# A fitted model's guesses for known or invented materials (not calculations)

Calculations on the interface of PbGe0.75Ti0.25O3 with YAlO3, pseudomorphic on Ba0.5Pb0.5TiO3(001) with an ML model of a dielectric-dependent hybrid + spin-orbit coupling (remark: this method failed a lab check) yield a valence-band offset (PbTi0.25Ge0.75O3 minus YAlO3) of 1.01 eV.
Calculations on Ag3SbSe2S2 [C2] with ML-r2SCAN and r2SCAN+rVV10 yield a static dielectric constant ε_0 of 12.5.
Calculations on Os2Mg4LiH13 [P63/mmc] with ML-DFT-r2SCAN (remark: without LO-TO splitting) yield a highest Γ-point phonon frequency of 2102 cm^-1.
Calculations on melt-quenched amorphous (In2O3)0.6(SiO2)0.32(SnO2)0.08 with ML-r2SCAN+rVV10 (remark: a learned potential made the glass) yield a Young's modulus (Y) of 99 GPa.
Calculations on a single K ↔ Mn site swap in MnY2KO5 [Immm] (charge: 0) with ML-DFT-r2SCAN yield an energy required to interchange two atoms on nearby lattice sites of 3.75 eV.
With ML-r2SCAN+rVV10, we obtain for amorphous S69Nb16Al15 oxide (remark: a learned potential made the glass) an energy of formation of -2.14 eV per atom.
With ML-RPBE, we obtain for the MoTa4C4 (10-13) surface [P3m1] a RPBE adsorption energy of H of -0.77 eV.
Calculations on the AlAs(001)/Ti3Au interface with ML-DFT-r2SCAN yield an interfacial energy of 0.49 J/m2.
Calculations on Sn7CuRb17Te21Se2 [P-1] with ML-r2SCAN and r2SCAN+rVV10 yield an optical dielectric constant of 4.93.
Calculations on Rh4SbTe3 [P1] with ML-DFT-r2SCAN yield a predicted VBM–CBM gap of 0.00 eV.
Calculations on GaCa2BaSCl7 [P3m1] with ML-DFT-r2SCAN yield a formation energy from the elements of -2.33 eV per atom.
With ML-r2SCAN+rVV10 with HSE06 band edges, we obtain for Ca-ended CaZrO3(010) covered by Al(111) an n-type Schottky barrier of 0.95 eV.
Calculations on Tl(0001) on SnO2(110) (rutile structure) with ML-r2SCAN+rVV10 (remark: this method failed a lab check) yield a reversible work per unit area to separate the interface into two free surfaces of 1.12 J/m2.
With ML-DFT-r2SCAN, we obtain for the CdS(10-10)/VNi3 interface an interfacial energy of 0.93 J/m2.
Calculations on F-43m CdTe(100) deposited on Pm-3m BaSnO3(110) with ML-r2SCAN+rVV10 with HSE06 band edges yield a valence-band offset (CdTe minus BaSnO3) of 2.42 eV.
Calculations on Ta2B on GaP(001) with ML-DFT-r2SCAN yield an interfacial energy of 1.02 J/m2.